Estimates for ideal, clean interfaces

According to ML-r2SCAN+rVV10, Ag(001) deposited on N-terminated Ta2N(0001) (remark: this method has passed no lab check, and failed one on pairs that react) has a work of separation of 1.4 J/m².

At the ML-r2SCAN+rVV10 level, face-centered cubic Pd(100) on D03 LaMg3(100) shows a work of separation of 3.9 J/m².

At the ML-r2SCAN+rVV10 level, hexagonal Mg(10-10) on B2 ThTe(110) shows a work of separation of 1.3 J/m².

At the ML-r2SCAN+rVV10 level, R-3m CuInO2(11-20) on Pbca ZnAs(010) shows a work of separation of 1 J/m².

According to ML-r2SCAN+rVV10, Fd-3m Si(111) on Pbcn AlTaO4(010) has a work of separation of 1.3 J/m².

At the ML-r2SCAN+rVV10 level, Pt(111) deposited on MoSi-terminated Mo3Si(001) (remark: this method has passed no lab check, and failed one on pairs that react) shows a work of separation of 4.9 J/m².

At the ML-r2SCAN+rVV10 level, Pb(001) deposited on MgF2(100) (remark: this method failed a lab check: a work of adhesion's change between two substrates) shows a work of separation of 0.3 J/m².

At the ML-r2SCAN+rVV10 level, orthorhombic NiSi(011) on tetragonal InBi(001) shows a work of separation of 1 J/m².

At the ML-r2SCAN+rVV10 level, cubic KMgF3(100) on tetragonal LaCuOS(102) shows a work of separation of 0.9 J/m².

At the ML-r2SCAN+rVV10 level, Fm-3m Rh(100) on R-3c LaCuO3(10-14) shows a work of separation of 3 J/m².

At the ML-r2SCAN+rVV10 level, cubic Cu3Au(111) on hexagonal HfB2(0001) shows a work of separation of 4.3 J/m².

At the ML-r2SCAN+rVV10 level, hexagonal Ru2B3(10-12) on orthorhombic RuB2(001) shows a work of separation of 4.9 J/m².

At the ML-r2SCAN+rVV10 level, hexagonal Pt2Si3(0001) on tetragonal HfSiS(001) shows a work of separation of 0.9 J/m².

According to ML-r2SCAN+rVV10, cubic ScNiSb(110) on monoclinic Ba2TiO4(10-1) has a work of separation of 1.5 J/m².

According to ML-r2SCAN+rVV10, cubic HgF2(100) on rhombohedral NaN3(01-12) has a work of separation of 0.7 J/m².

According to ML-r2SCAN+rVV10, Pd(001) deposited on MoB(110) (remark: this method has passed no lab check, and failed one on pairs that react) has a work of separation of 4.2 J/m².

According to ML-r2SCAN+rVV10, I4/mmm TaNi2(001) on Pm-3m CoGa(110) has a work of separation of 3.8 J/m².

At the ML-r2SCAN+rVV10 level, P-31m Ta2N(0001) on Pm-3m NdCd(111) shows a work of separation of 3.5 J/m².

At the ML-r2SCAN+rVV10 level, hexagonal Ti2InN(0001) on B2 TmTl(110) shows a work of separation of 3 J/m².

According to ML-r2SCAN+rVV10, B2 NdZn(100) on trigonal MgCl2(0001) (remark: this method failed a lab check: work of separation) has a work of separation of 0.3 J/m².

At the ML-r2SCAN+rVV10 level, P63/mmc Cr2AlC(0001) on F-43m CdS(110) (remark: this method failed a lab check: work of separation) shows a work of separation of 2.4 J/m².

At the ML-r2SCAN+rVV10 level, Fm-3m TiC(100) on F-43m ZrCoBi(110) (remark: this method failed a lab check: work of separation) shows a work of separation of 1.9 J/m².

At the ML-r2SCAN+rVV10 level, hexagonal Co(10-10) on cubic LaCd(100) shows a work of separation of 3.7 J/m².

At the ML-r2SCAN+rVV10 level, P63/mmc Pt2B(0001) on P63/mmc TiSe(10-10) shows a work of separation of 2 J/m².